| formula | symmetry | functional | result |
|---|---|---|---|
| tetragonal CuSc13Zr3Tm2Si | #99 | ML-DFT-r2SCAN | plasma frequency 1.77 eV |
| orthorhombic OsInFe4 | #25 | ML-DFT-r2SCAN | Drude plasma frequency calculated with r2SCAN 3.77 eV |
| Zr2Au2Ir2ZnAl | P-4m2 | ML-DFT-r2SCAN | plasma frequency 4.68 eV |
| monoclinic PtPd2Mg8 | #12 | ML-DFT-r2SCAN | plasma frequency 5.90 eV |